Formula & Space group & System & Method & Remark & Result \\
\hline
Al1 Fe1 Nb1 Pd3 Sc5 & Imma, no. 74 & - & ML-DFT (r2SCAN) & - & bulk modulus 109 GPa \\
amorphous strontium-aluminum-sulfur (46 at.% Sr, 23 at.% Al and 31 at.% S) & - & - & ML-r2SCAN+rVV10 & a learned potential made the glass & formation energy -1.29 eV/atom \\
CuAuF5 & P-1 & at 300 K & ML-DFT (r2SCAN) & - & isotopically pure lattice thermal conductivity 2.19 W/(m K) \\
amorphous Si-Al-Lu-O (cation ratio Si:Al:Lu = 63:31:6) & - & - & ML-DFT (r2SCAN) & a learned potential made the glass & formation energy -2.98 eV/atom \\
As2 Ca2 Cd1 & Cmc2$_{1}$, no. 36 & - & ML-DFT (r2SCAN) & - & mean lattice thermal conductivity with one isotope of each element at 300 K by the Boltzmann equation in r2SCAN 1.87 W/(m K) \\
Fe2 Mo1 O12 W2 & P2$_{1}$/c, no. 14 & - & ML-hybrid DFT (HSE06) & - & estimated band gap 3.96 eV \\
crystalline MoAlN2 on amorphous ZrO2 & - & - & ML-DFT (r2SCAN) & a learned potential made the glass; this method failed a lab check & effective work function 3.65 eV \\
In$_{0.125}$Al$_{0.8125}$Ga$_{0.0625}$As$_{0.1875}$P$_{0.8125}$/Ge heterojunction grown on Si$_{0.375}$Ge$_{0.625}$(001) & - & - & ML-HSE06 + spin-orbit coupling & this method failed a lab check & electron barrier from the first layer into the second 0.26 eV \\
zinc monoselenide (ZnSe) & P6$_{3}$mc, no. 186 & interstitial zinc (Zn$_\text{i}$) diffusion, ion charge: 2, path: the easiest & ML-r2SCAN on a learned potential's paths & - & migration barrier 0.48 eV \\
Bi1 Ho1 O4 Si1 Te1 & Pbcm, no. 57 & - & ML-DFT (r2SCAN) & - & electronic permittivity by r2SCAN 6.28 \\
amorphous Si86Cu14 oxynitride with 28% N & - & - & ML-DFT (r2SCAN) & a learned potential made the glass & formation energy -2.19 eV/atom \\
Be1 F8 In4 Tl2 & P$\bar{4}$n2, no. 118 & - & ML-r2SCAN+rVV10 & - & shear modulus 10.4 GPa \\
sodium gallium amide (NaGa(NH$_{2}$)$_{4}$) & P4/n, no. 85 & - & ML-r2SCAN+rVV10 & - & hole mass 7.7 m_e \\
La2 Pb3 Rh4 (213) & Pmmm, no. 47 & - & ML-r2SCAN+rVV10 & - & surface energy 1.19 J/m² \\
Mo2 Nb5 Pd2 & P$\bar{1}$, no. 2 & - & ML-DFT (r2SCAN) & - & shear modulus 60 GPa \\
Ti3Fe3Si6Ru4 & Cmcm & - & ML-DFT (r2SCAN) & - & estimated band gap 0.00 eV \\